| Crystal | Space group | Case | Method | Remark | Result |
|---|---|---|---|---|---|
| Ba2V2S7 | C2/m | (10-1) surface, from the bulk band edges | ML-hybrid DFT (HSE06) | - | ionization energy 6.20 eV |
| amorphous Si₁₃In₁₀S₇₇ | - | - | an ML model of a learned potential | - | mass per unit volume 2.30 g/cm³ |
| amorphous 80TiO₂-14.3B₂O₃-5.7SiO₂ (mol%) | - | - | ML-DFT (r2SCAN) | a learned potential made the glass | static dielectric constant 18.7 |
| Ba₄CoRe₂O₁₂ | R3̄m, No. 166 | - | ML-r2SCAN+U | - | electron effective mass 2.26 m_0 |
| Zn4Hf3Sn3O16 | P-1 | - | ML-DFT (r2SCAN) | - | incompressibility 170 GPa |
| Y₁₀Mg₃W₅O₃₀ | P2₁/c, No. 14 | - | ML-r2SCAN+U | - | effective mass of holes 11.5 m_0 |
| Mn₃Cu₈Ni₃Pd₂₅ | Cmmm, No. 65 | - | ML-DFT (r2SCAN) | - | incompressibility 173 GPa |
| iridium(111) in contact with nickel germanide (210) | - | - | ML-r2SCAN+rVV10 | this method failed a lab check | W_sep 3.25 J m-2 |
| amorphous 42.2SnO₂-20.5In₂O₃-37.3ZnO (mol%) | - | - | ML-r2SCAN+rVV10 | a learned potential made the glass | formation energy per atom (E_form) -1.72 eV per atom |
| W₂P(011) surface | Fddd, No. 70 | - | ML-DFT (r2SCAN) | - | surface energy 2.35 J m-2 |
| a-Hf₀.₈Sn₀.₂O₁.₈/4H-SiC gate stack | - | - | ML-r2SCAN with hybrid band edges | a learned potential made the glass; this method failed a lab check | conduction band lineup (Hf₀.₈Sn₀.₂O₁.₈ measured from 4H-SiC) 0.10 eV |
| RbPS₂ | R3̄m, No. 166 | - | ML-DFT (r2SCAN) | - | static relative permittivity 8.2 |
| Li₂FePuO₆ | R3, No. 146 | at 300 kelvin | ML-r2SCAN+U | - | lattice contribution to thermal conductivity in the isotopically pure limit 5.1 W/(m·K) |
| Sc₂GeP | Cmcm, No. 63 | - | ML-hybrid DFT (HSE06) | - | estimated band-gap energy 0.00 eV |
| NaCuSe | P6₃/mmc, No. 194 | - | ML-DFT (r2SCAN) | - | effective mass of holes 0.46 m_0 |
| tetragonal tribarium silicate (112)/4H silicon carbide (112̄0) | - | - | ML-r2SCAN+rVV10 | this method failed a lab check | W_sep 1.33 J m-2 |
| titanium dioxide (100) [P4₂/mnm] on tetragonal yttrium pyrogermanate (100) | - | - | ML-r2SCAN+rVV10 with HSE06 band edges | - | valence band lineup (TiO₂ measured from Y₂Ge₂O₇) 1.23 eV |
| AlHf2TaO8 | P2 | interstitial Mn | an ML model of the study of a defect (r2SCAN, against HSE06's band edges) | further charges may be stable | ΔH_f of the defect at E_F = E_VBM + E_g/2 in its most favorable growth limit 0.57 eV |
| Mg₂GaSbO₆ | Cc, No. 9 | - | ML-hybrid DFT (HSE06) | - | estimated band-gap energy 4.31 eV |
| ZnSnAs₂ | I4̄2d, No. 122 | Mg-on-Sn substitution (Mg_Sn) | ML-r2SCAN with HSE06 band edges | further charges may be stable | E(0/−) - E_VBM 0.01 eV |
| FeAl₂V₃O₁₂ | C2/m, No. 12 | neutral O-site vacancy (v_O), O-rich growth conditions | ML-DFT (r2SCAN) | - | energy of formation 2.66 eV |
| PtSn | Cmcm, No. 63 | pair of Pt_Sn and Sn_Pt antisite defects, charge: 0 | ML-DFT (r2SCAN) | - | formation energy of a pair of neighbouring anti-site defects 2.60 eV |
| amorphous Co₆₆P₁₆Fe₁₃Ta₅ | - | - | ML-DFT (r2SCAN) | a learned potential made the glass | formation energy per atom (E_form) -0.10 eV per atom |
| LiSbS2 | C2/c | - | ML-hybrid DFT (HSE06) | - | high-frequency dielectric constant ε_∞ 8.8 |
| TiGe₂O₆ | Pbcn, No. 60 | - | ML-DFT (r2SCAN) | - | incompressibility 249 GPa |
| Ca₂FeMoO₆(100) surface | I4̄, No. 82 | from the bulk band edges | ML-hybrid DFT (HSE06) | - | ionization energy 5.10 eV |
| Fm-3m ZrN(100) on P-3m1 MgI2(0001), fit 2 | - | - | ML-r2SCAN+rVV10 with HSE06 band edges | this method failed a lab check | electron injection barrier 0.00 eV |
| amorphous Sb₆₀Sr₂₀Se₂₀ | - | - | ML-r2SCAN+rVV10 | a learned potential made the glass | density (d) 5.56 g/cm³ |
| interface of β-Al₁.₅In₀.₅O₃ with β-Al₀.₂₅In₀.₅Ga₁.₂₅O₃, pseudomorphic on β-Ga₂O₃(2̄01) | - | - | an ML model of a dielectric-dependent hybrid with spin–orbit coupling | this method failed a lab check | valence band lineup (β-Al₁.₅In₀.₅O₃ measured from β-Al₀.₂₅In₀.₅Ga₁.₂₅O₃) -0.44 eV |
| SrYF₅ | C2/c, No. 15 | Fe-on-Y substitution (Fe_Y) | ML-r2SCAN with HSE06 band edges | further charges may be stable | E(0/−) - E_VBM 5.39 eV |
| C2/m Ga2O3(100) on Pcca BiGaO3(001) | - | - | ML-r2SCAN+rVV10 | this method failed a lab check | W_sep 0.91 J m-2 |
| VRh₃ on a H-terminated diamond(110) substrate | - | - | ML-r2SCAN with HSE06 band edges | this method failed a lab check | electron injection barrier 4.76 eV |